A fitted model's guesses for known or invented materials (not simulated directly)

compound & space group & system & theory & remark & result \\
\hline
Sr6CaZr(BO3)6 & #148 & vanadium substituting for Ca & ML-r2SCAN with HSE06 band edges & further charges may be stable & transition level above valence band (+1/0) 3.21 eV \\
BaHf0.5Ti0.5O3–lead zirconate heterointerface (substrate: KNbO3(001)) & - & - & an ML model of a dielectric-dependent hybrid + spin-orbit coupling & this method failed a lab check & electron barrier from the first layer into the second -0.25 eV \\